Every entry in this file is a machine-learned estimate of what the listed functional would return, not a calculated or measured result. Some random noise has been added.

For W(110) deposited over 10.3 H atoms per square nanometre on V-ended A15-type V3Si(001) (remark: this method has passed no lab check, and failed one on pairs that react), ML-predicted r2SCAN+rVV10 gives the relaxed work of adhesion as about 3.6 J/m2.
Our ML-predicted HSE06 estimate of the total binding energy (fully separated minus clustered, neutral charge states throughout) for a single CP2V defect in germanium is 3.4 eV.
ML-predicted HSE06 puts the stepwise interstitial binding energy for interstitial Ru held at a monovacancy with two Zn substituted in its first shell in silicon (remark: all defects neutral) at 2.4 eV.
For reference, the ML-predicted r2SCAN work of separation for RuAl(110) deposited over H impurities at 1.1e15 cm⁻² on polar orthorhombic hafnia-type HfO2(210) (remark: not checked against measurements) is 0.6 J/m2.
Our ML-predicted HSE06 estimate of the pairwise binding energy for Zn on the Mo sublattice immediately neighbouring a single H atom replacing S in bulk 2H-MoS2 (remark: all defects neutral) is 1.02 eV.
Next is the Sb(0001)/Mo-ended SrMoO3(001) (cubic perovskite structure) junction incorporating F at 1.14 monolayer coverage (remark: not checked against measurements), where ML-predicted r2SCAN puts the relaxed work of adhesion at about 0.0 J/m².
For substitutional Te on the C site in the first coordination shell of an extra Ti atom between lattice sites in 3C-SiC, the ML-predicted HSE06 binding energy (neutral pair relative to its separate neutral parts, positive if bound) is -0.1 eV.
As for amorphous Hf0.9Si0.1O1.45N0.36 on SiGe(001) with one N atom in an interstitial position at the interface (remark: an idealized interface; a learned potential made the glass), the energy of segregation (dopant at the optimal interface site minus dopant in the semiconductor) with ML-predicted r2SCAN comes out at -1.40 eV.
If ML-predicted r2SCAN+rVV10 is used for a film of Au(111) on LiTaO3(10-10) (lithium niobate structure) with Cl at an areal density of 9.9 nm^-2 at the interface (remark: this method failed a lab check: a work of adhesion's change between two substrates), the resulting relaxed work of adhesion is 0.60 J/m².
In the ML-predicted HSE06 description of a defect pair in zircon, ZrSiO4 with Cd at a site normally held by Zr next to an empty Si lattice site (remark: all defects neutral), the pairwise binding energy is 3.8 eV.
